Surrogate-model predictions (not first-principles results):

We ran ML-HSE06 hybrid DFT on the (0 0 1) GeO2 surface (space group P-1, no. 2) (from the bulk band edges) and found that its CBM depth below vacuum is 5.5 eV.
We ran ML-r2SCAN meta-GGA on V_{In}^0 in InPt2Y2 (space group P4/mbm, no. 127) (In-rich chemical potentials) and found that its net moment change is 0.0 Bohr magnetons.
We ran ML-r²SCAN+rVV10 on Cs2Be3S4 (space group Ibam) and found that its hole eff. mass (c direction) is 4 m₀.
We ran ML-r²SCAN+U on Ba3Mo2O7 (space group Fmmm, no. 69) and found that its bulk modulus is 132 GPa.
When AgCu2PdPt4 (space group R-3m, no. 166) is calculated with ML-r2SCAN meta-GGA, the rms Fermi velocity ⟨v_F²⟩^(1/2) is 5.5 ×10⁵ m/s.
We ran ML-r²SCAN+rVV10 on Ba4Br3Cl9Rb4 (space group R3m, no. 160) and found that its cohesive energy is 4.0 eV per atom.
When a Ga0.75In0.25As/Al0.8125Ga0.1875As0.6875Sb0.3125 heterostructure, coherently strained to (001)-oriented GaAs is calculated with ML-HSE06 + spin-orbit coupling, the predicted band gap of In0.25Ga0.75As is 1.0 eV.
When Ge3Nb10Sn3 (space group Fmm2, no. 42) is calculated with ML-r2SCAN meta-GGA, the average elastic wave velocity v_m is 3.6 km/s.